Every entry in this file is a machine-learned estimate of what the listed functional would return, not a calculated or measured result. Some random noise has been added.

For interstitial Cl at the interface that Si(001) forms with WSi2 (remark: an idealized interface), the estimated r2SCAN dopant segregation energy is -4.1 eV.
For the Rh(111)/IrO2(110) (rutile structure) stack with 1.7e14 C atoms per square centimetre between the layers (remark: not checked against measurements), the estimated r2SCAN interfacial work of separation is about 1.8 J/m².
If you need the film-substrate work of separation (including relaxation, with the impurity remaining on the surface where it is more stable) for a layer of Au(001) on a substrate of SnO2(100) (rutile structure) with F at an areal density of 12.1 nm^-2 sandwiched between them (remark: not checked against measurements), estimated r2SCAN gives 1.1 J/m2.
The estimated r2SCAN functional places the interface segregation energy (lowest-energy interface site minus semiconductor bulk site) for the Zn_i defect at the interface of amorphous Hf0.5Zr0.5O1.45N0.36 on Si(001) (remark: an idealized interface; a learned potential made the glass) at -2.1 eV.
This section concerns a complex of interstitial Fe and substitutional Ti on the Hf site at nearest-neighbour separation in monoclinic HfO2 (remark: all defects neutral), whose binding energy in estimated HSE06 is 1.7 eV.
We report the estimated r2SCAN segregation energy (negative when the best interface site is more stable than a site inside the semiconductor) for Ag at an interstitial site at the interface of Ge(111) with an overlayer of W (bcc) (remark: an idealized interface) as -1.8 eV.
This section concerns an interstitial Ta atom as a nearest neighbour of substitutional Te on the O site in SnO2, whose defect-pair binding energy (all species neutral, positive for attraction) in estimated HSE06 is about 0.4 eV.
Result for interstitial Hf immediately neighbouring substitutional Na on the Mo site in MoS2 (P63/mmc), estimated HSE06 level, complex binding energy (sum of the two neutral formation energies minus that of the neutral pair): 4.89 eV.
Density functional theory with estimated HSE06 puts the pairing energy (isolated neutral defects minus neutral pair, positive if bound) for a defect pair in zinc-blende InP with Co on the In sublattice next to Bi at a site normally held by In at 0.5 eV.
